Estimated by a model fitted to DFT

Q: What does estimated HSE06 give for a nearest-neighbor As_Zr–As_Zr pair in hafnium zirconate (Pc, monoclinic) (atomically ordered alloy) (remark: shallow levels aren't counted)?
A: The charge-state transition level (-2/-4) referenced to the VBM is 4.81 eV.

Task: estimate the ML-HSE06 result for a nearest-neighbor C_Al–Cr_i pair in corundum (aluminum(III) oxide) (remark: shallow levels aren't counted).
Answer: charge-state transition level (+1/0) referenced to the VBM 4.5 eV

Task: estimate the ML-HSE06 result for a nearest-neighbor Ca_Hf–P_O pair in ferroelectric orthorhombic hafnium(IV) oxide (remark: shallow levels aren't counted).
Answer: charge-state transition level (+1/-1) referenced to the VBM 2.88 eV

Task: estimate the estimated HSE06 result for F on Ge's site next to Fe on Si's site in zinc-blende SiGe (F-43m) (an ordered alloy) (remark: shallow levels aren't counted).
Answer: charge-state transition level (+1/0) referenced to the VBM 0.63 eV

Task: estimate the surrogate HSE06 result for a nearest-neighbor Re_Mo–Li_i pair in molybdenite (moly disulfide) (P6_3/mmc, hexagonal) (remark: shallow levels aren't counted).
Answer: charge-state transition level (+1/0) referenced to the VBM 1.38 eV

Q: What does ML-estimated HSE06 give for a nearest-neighbor Re_Al–V_Al pair in aluminium nitride (remark: shallow levels aren't counted)?
A: The charge-state transition level (+2/+1) referenced to the VBM is 1.04 eV.

Q: What does surrogate HSE06 give for a nearest-neighbor V_Ga–Co_i pair in gallium monoarsenide (remark: shallow levels aren't counted)?
A: The charge-state transition level (0/-1) referenced to the VBM is 0.17 eV.

Task: estimate the ML-HSE06 result for a nearest-neighbor P_Si–Na_i pair in low quartz (silicon(IV) oxide) (remark: shallow levels aren't counted).
Answer: charge-state transition level (+2/0) referenced to the VBM 4.39 eV

Q: What does estimated HSE06 give for La on Zr's site next to Mo on Zr's site in monoclinic ZrO2 (P21/c) (remark: shallow levels aren't counted)?
A: The charge-state transition level (+1/0) referenced to the VBM is 2.94 eV.

Task: estimate the ML-predicted HSE06 result for a nearest-neighbor Mg_Zn–W_Ga pair in indium gallium zinc oxide (P2/m, monoclinic) (atomically ordered alloy) (remark: shallow levels aren't counted).
Answer: charge-state transition level (+2/+1) referenced to the VBM 2.55 eV

Q: What does estimated HSE06 give for Br on Si's site next to interstitial F in 4H-SiC (P63mc) (remark: shallow levels aren't counted)?
A: The charge-state transition level (-1/-2) referenced to the VBM is 2.94 eV.

Task: estimate the ML-estimated HSE06 result for a nearest-neighbor B_Ti–C_i pair in rutile titanium(IV) oxide (remark: shallow levels aren't counted).
Answer: charge-state transition level (+3/+1) referenced to the VBM 2.12 eV